Estimates, from a fitted model

Columns: ML-estimated bandgap [electron-volts]; ML-estimated fusion temperature [K]; ML-estimated room-temperature thermal conductivity [W/(m K)]; ML-estimated bulk modulus [GPa]; ML-estimated enthalpy of formation [eV per atom]
Ca₀.₈₄Sn₀.₁₆Se | 2.39 1767 1.52 52 -1.9
Li₃CaMnC₃ | 1.20 1291 7.0 68 -0.16
Mg₀.₉₆Hg₀.₀₄Te₀.₉₆Se₀.₀₄ | 2.87 1373 2.67 39 -1.0
In₃Ga₂Cu₀.₉Ag₀.₁Se₂ | 0.84 761 7.1 49 -0.37
Mg₀.₁Ca₁.₉Sb₂O₇ | 4.55 1871 2.76 160 -2.4
RbCd₄In₅S₁₂ | 2.34 1222 1.51 47 -0.8
HFeC2SN3 | 3.26 713 3.58 27 0.07
Nb₁₁(CuO₆)₅ | 1.79 1557 2.33 130 -2.5
BaCdGe₂O₆ | 3.87 1533 2.44 80 -2.2
GeS₀.₆Te₀.₄ | 0.93 837 0.88 40 -0.27
Y4Zn2.99Ni0.01O10 | 4.11 2087 6.4 140 -3.1
Ba₅Nb₁.₂Ta₂.₈S₁₅ | 1.50 1559 0.58 49 -1.7
CeNi₃FeP₁₂ | 0.15 1337 6.7 130 -0.57
Rb₁₁Tl₆Cl₂₉ | 3.19 674 0.68 13 -1.6
LiMg2Fe2N3 | 1.03 1554 11.5 120 -0.70
HgAlBO₄ (#62) | 3.77 1268 3.38 130 -2.4
Gd0.59Y1.41Se3 | 1.49 1778 1.14 66 -2.1
Li₂CuBiS₃ | 1.18 967 0.70 39 -0.8
EuK(SO₄)₂ | 2.90 1022 3.21 50 -2.3
CdLa₂O₄ | 3.93 1923 2.38 110 -3.0
La₄Si₃S₆O₆ | 4.22 1658 2.18 75 -2.7
AsSe₀.₀₃I₂.₉₇ | 2.37 379 0.62 9 -0.14
Sn₂Sb₂Te₄Se (#166) | 0.51 833 0.492 37 -0.27
Bi₃Ru₂NO₁₁ | 1.48 1019 1.56 75 -1.1
AgPN₂ | 3.47 1284 4.68 180 -0.23
KIn₅Se₇ (#11) | 1.61 1087 1.02 30 -0.76
Fe0.98Co0.02GeO3 | 2.55 1503 4.44 130 -1.8
Li₃In₅S₉ | 2.96 1223 2.83 42 -1.0
Co₂.₉Ni₀.₁Ga₂Se₂ | 0.60 1174 2.67 80 -0.41
Ni₄Bi₃S₈Cl | 0.55 1180 1.08 57 -0.47
Ta₁₁(ZnO₆)₅ | 3.90 1800 3.12 200 -2.8
Zn₃.₉₂Cd₀.₀₈GeS₆Co₀.₀₀₅ | 3.10 1403 2.50 56 -0.8